Estimates, from a fitted model

Columns: ML-estimated bulk modulus B [GPa]; ML-estimated average atomic volume [Å³]; ML-estimated shear modulus [gigapascals]; ML-estimated Debye temperature [K]
Mn3Al2Si3, 133, 13.0, 89, 580
Al0.1Bi0.9Eu, 39.2, 35, 19.9, 150
Nb0.23Mo0.77 [#229], 241, 16.0, 111, 420
VNbCr2O8, 118, 11.6, 77, 560
BiAuCu2, 92, 17.3, 24.6, 170
RbMgF4, 38.3, 14.7, 19.6, 320
Te2MoO5.25Se1.75, 32.6, 17.6, 19.2, 230
Zn2MoO4, 145, 11.3, 52, 430
MnPb9O20, 151, 13.5, 48.2, 300
VAuO2 [#194], 174, 11.8, 66, 340
Nd2Mn2Te4O13, 61, 15.1, 31.7, 290
Fe3P0.4S0.6, 148, 12.1, 56, 360
CuW2, 258, 14.6, 115, 360
CoCrCuAl, 149, 12.4, 72, 410
Sr2BeB2H12, 31.0, 10.0, 19.4, 430
SiB2O5, 85, 10.4, 68, 750